BaPdAu4 (space group F-43m) / ML-DFT (r2SCAN) / plasma frequency 3.88 eV